All values below are estimates from a machine-learned model of what the named method would give, not calculations or measurements. Some random noise has been added.

With exchange and correlation described by estimated r2SCAN, the relaxed work of separation (cost per unit area of detaching the film, with the impurity on the more favourable face) for a film of Ag(001) on MoO2(100) (tugarinovite structure) with a sheet density of 1.0e15 Cr atoms per cm² at the interface (remark: not checked against measurements) is 1.5 J/m².
Our estimated r2SCAN estimate of the relaxed separation energy per unit area for the Ag(111)/N-ended Ta2N(-12-11) (ε-Fe2N structure) interface with P at 3/4 monolayer coverage (remark: not checked against measurements) is 0.9 J/m2.
The entry for the Ru(0001)/δ-MoN-type MoN(10-10) stack with 7.2 S atoms per square nanometre between the layers (remark: this method has passed no lab check, and failed one on pairs that react) records the estimated r2SCAN+rVV10 relaxed work of separation (impurity left on the energetically preferred surface) as about 0.78 J/m2.
The estimated r2SCAN value of the relaxed work of separation (impurity left on the energetically preferred surface) for the Ag(001)/rhombohedral MoB2-type MoB2(10-14) boundary decorated with 4.3 C atoms per square nanometre (remark: not checked against measurements) is 1.26 J/m2.
Property: impurity-modified work of separation; system: Mo(110) on Ti-ended TiB2(0001) (aluminium diboride structure) with 11.1 atoms/nm² of C between them (remark: this method has passed no lab check, and failed one on pairs that react); estimated r2SCAN+rVV10 value: about 5.8 J/m².
Next is W2C(111) (ζ-Fe2N structure) coated with Tl(0001), with 1.2e15 atoms/cm² of Mn at the boundary (remark: not checked against measurements), where estimated r2SCAN puts the film-substrate work of separation (including relaxation, with the impurity remaining on the surface where it is more stable) at 2.1 J/m2.
Note on a layer of Ag(001) on a substrate of fluorite-type CdF2(111) with 14.0 Ti atoms per square nanometre sandwiched between them (remark: not checked against measurements): work of separation after relaxation with estimated r2SCAN is 1.4 J/m².
Modelling the Au(111)/wurtzite-type BeO(11-20) junction incorporating B at an areal density of 2.0 nm^-2 (remark: this method failed a lab check: a work of adhesion's change between two substrates) with estimated r2SCAN+rVV10, one finds that the relaxed work of adhesion is about 0.7 J/m².
At the estimated r2SCAN level, the relaxed work of separation (cost per unit area of detaching the film, with the impurity on the more favourable face) for Ru(0001) bonded to MgO(110) (rock salt structure) with F at a dose of 8.0e14 cm^-2 in between (remark: not checked against measurements) is 2.0 J/m2.
